ML estimates:

compound, space group, functional, density of states at the Fermi level [per eV per atom]
Sc2Ti4Ga3Ir3, C2/c, ML-r²SCAN, 0.52